crystal  space group  system  functional  surface energy σ [J m⁻²]
LaTiSi  P4/nmm  (001) facet  ML-r2SCAN+rVV10  0.60
Au₂ZrAl  Fm3̄m  (211) facet  ML-DFT (r2SCAN)  1.35
Sr₄B₆O₁₂Te  I4̄3m  (310) facet  ML-DFT (r2SCAN)  0.90
Li₃USn₂S₆  C2/m  (201̄) facet  ML-DFT (r2SCAN)  0.26